Output of a DFT surrogate.

gallium tin selenide GaSnSe2 (space group P3m1) / ML-r²SCAN / plasma frequency 3.50 eV
bismuth indium tantalum oxide BiInTa2O8 (space group P-1), In_Ta + Ta_In antisite pair, charge: 0 / ML-r²SCAN / energy to exchange two nearby atoms 1.10 eV
sodium plutonium vanadium sulfide Na4Pu3VS8 (space group R-3m) / ML-r²SCAN / plasma frequency 0.27 eV
melt-quenched amorphous Ge0.21Sb0.21Se0.58 / ML-r2SCAN+rVV10 (remark: a learned potential made the glass) / formation energy -0.17 eV/atom
amorphous SiO2/HfO2 stack with an oxide layer whose cations are 50% dysprosium and 50% tungsten / ML-r²SCAN (remark: a learned potential made the glass; this method failed a lab check; the HfO2 is largely crystalline) / threshold shift -0.214 V
HgZn2Se3 (space group Cc), interstitial H / ML-DD-RSH-CAM (remark: further charges may be stable) / transition level above valence band (+1/0) 1.81 eV
LaAsO4 (space group I4_1/amd) / ML-r2SCAN+rVV10 / shear modulus 39.3 GPa
In0.5Ga0.5As0.9375Sb0.0625/Al0.375Ga0.625As, pseudomorphic on InP(001) / ML-HSE06 + spin-orbit coupling (remark: this method failed a lab check) / electron barrier from the first layer into the second 0.56 eV
NaHoS2(10-14) [R-3m] grown on HfZrO4(110) [P-1] [baddeleyite (110)] / ML-r2SCAN+rVV10 (remark: this method failed a lab check) / work of separation 1.31 J/m²
LiPdSi (space group Pnma) / ML-PBEsol / shear modulus 35.3 GPa
copper ruthenium fluoride Cu2RuF9 (space group P321) / ML-r²SCAN / shear modulus 26.6 GPa
Na5SiAs3 (space group P2_1/c) / ML-r²SCAN / shear modulus 16.9 GPa